Surrogate-model predictions for possibly hypothetical materials (not first-principles results)

Task: estimate the ML-r2SCAN shifted to the HSE06 gap result for Rb3HoSi2O7 [No. 193].
Answer: birefringence at 589 nm 0.0035

Task: estimate the ML-r2SCAN+U shifted to the HSE06 gap result for K2Mn2SeS2O12 [No. 14].
Answer: direct absorption at 589 nm 0.0 per μm

Q: What does ML-r2SCAN with HSE06 band edges give for a N substitutional on Se in AgCuHgSiSe4 [No. 82] (under the most favorable growth conditions for the defect) (remark: further charges may be stable)?
A: The formation energy with Fermi level at valence band top (charge 0) is 3.59 eV.

Task: estimate the ML-r²SCAN result for Ho(ReO3)Cl [No. 62].
Answer: mean sound speed 2.66 km/s

Q: What does ML-r²SCAN give for Ta10Cd3Co18Ag2 [I-42m]?
A: The hydrostatic bulk modulus is 186 GPa.

Task: estimate the ML-r²SCAN result for ordered Ca0.5Sr0.5AgSF [No. 99].
Answer: hole mass (in the ab plane) 0.80 m_e

Task: estimate the ML-r²SCAN result for RhIrPt [No. 164].
Answer: mean interband ε2 from 800 to 2500 nm 86.0

Task: estimate the ML-r²SCAN result for Fe6W [No. 15].
Answer: interband ε2 (1.5 eV) 29.0

Task: estimate the ML-r2SCAN+U result for Cu2Ni2O5 [No. 15].
Answer: vibrational free energy (200 K) 57.7 meV/atom

Q: What does ML-r2SCAN+rVV10, against HSE06's band edges give for H in an interstitial position in ordered LiTa0.5Nb0.5O2 [No. 51]?
A: The defect's deepest level, from the nearer band edge is 0.94 eV.

Q: What does ML-r²SCAN give for Mn2CoRu [No. 139]?
A: The magnetisation is 0.597 T.

Task: estimate the ML-r2SCAN+rVV10 result for the (11-20) surface of BeCdTe2 [R3m].
Answer: filled surface states above valence top 0.181 eV